{"compound": "Ag3Zn12Sn", "space_group": "P4/mmm", "method": "ML-r2SCAN meta-GGA", "real relative permittivity (n² − k²) at 633 nm": -33}